These calculated values have been blurred a little, so none is exact.

Within approximate r2SCAN+rVV10, the W_sep for Im-3m Cs(111) on R-3c Cr2O3(0001) (remark: this method failed a lab check: work of separation) comes to about 1.15 J m⁻².
In the approximate DFT-r2SCAN description of diffusion of the F_N-V_N complex in TiN (titanium(III) nitride) (Fm-3m, rock-salt), the migration energy (Em) for three-dimensional transport is about 2.64 eV.
Property: metastable (+/0) level's depth below the conduction band minimum; system: the Mg–Na complex (MgCu–NaCu) in Cu2O (red copper oxide) (Pn-3m) (remark: the host may rearrange around Mg_Cu–Na_Cu(0)); approximate DFT-HSE06 value: about 0.26 eV.
Applied to the Al–vacancy complex (AlSi–VN) in β-trisilicon tetranitride, approximate DFT-r2SCAN gives the E_bind ((Al_Si–V_N)^{2-} from Al_Si^{-} + V_N^{-}, energy released on pairing) as about -0.35 eV.
Approximate HSE06 with spin–orbit coupling | the AlxGa1−xSb (x = 0.625)/ZnxCd1−xTe (x = 0.9375) heterojunction on a (110) Al0.0625Ga0.9375Sb substrate (remark: this method failed a lab check: barrier for electrons) | conduction band offset (Zn0.9375Cd0.0625Te relative to Al0.625Ga0.375Sb) | about 0.05 eV
In this work, the W_sep for hexagonal AgAlO2(10-10)/hexagonal AgCoO2(10-10) at the approximate r2SCAN+rVV10 level is about 2.25 J m⁻².
The (2+/0) level's depth below the conduction band minimum that approximate PBE0 assigns to the F–Hf complex (FO–HfGa) in β-gallium sesquioxide (remark: F_O–Hf_Ga(0) has rearranged away from the named sites; at or just beyond a band edge in HSE06) is 0.7 eV.
With the approximate HSE06 with spin–orbit coupling functional, the change in n-type Schottky barrier height for the S-for-Ge substitution at plane 4, site 5 (1 Ge + 3 Si coordination) in wide sample 3 of the a-Ti0.50(Si,Ge)0.50-on-Si0.5Ge0.5 contact works out to -0.36 eV.
System: the Al-on-Si defect in atomic layer 3 (site 1, next to 4 Si atoms) of the Si/amorphous Ni0.50Si0.50 junction, sample 1; functional: approximate r2SCAN (VASP, relaxed); change in n-type Schottky barrier height: 0.21 eV.
The approximate r2SCAN+rVV10 with HSE06 band edges number for the conduction band offset (SiO2 relative to CaPtO3) of P41212 SiO2(001) on Cmcm CaPtO3(110) is 1.10 eV.
Checked the approximate DFT-HSE06 E_bind (Fermi level at the host's own trapped hole's level, energy released on pairing) for the Si–Cu complex (Si_Hf–Cu_i) in monoclinic hafnium(IV) oxide and got 0.79 eV.
For Cu hopping between interstitial positions in C (carbon) (Fd-3m, diamond-cubic, 1+ charge state) (remark: The lowest form's or the saddle's largest moves, in the smaller cell and then in HSE06, add up to over 0.8 Å, so HSE06's value is less sure), approximate DFT-r2SCAN gives the migration energy (Em) for three-dimensional transport as 0.21 eV.
Turning to a vertical Bi2Se3/GeI2 heterostructure of monolayers (remark: this method failed a lab check: barrier for holes), the approximate r2SCAN+rVV10 with HSE06 band edges valence band offset (GeI2 relative to Bi2Se3) amounts to -0.10 eV.
Result for the Nb–Si complex (NbZr–SiZr) in m-zirconium(IV) oxide (remark: some electrons of Nb_Zr–Si_Zr(-2) may be the host's own), approximate DFT-HSE06 level, (2-/3-) level relative to the valence band maximum: about 5.33 eV.
Here the E_bind (neutral pair from neutral constituents, energy released on pairing) for B on Ga's site next to C on N's site in wurtzite GaN (P63mc) is given by approximate DFT-HSE06 as about 0.00 eV.
